# Learned estimates of DFT results for known or invented materials

At the ML-r2SCAN+rVV10 level, Bi2CaMg3 (space group P-4m2) shows a theoretical density of 5.13 g cm⁻³.